compound; functional; remark; Φ_Bn [eV]
NbPt2 deposited on F-terminated diamond(110); ML-r²SCAN with HSE06 band edges; this method failed a lab check; 0.81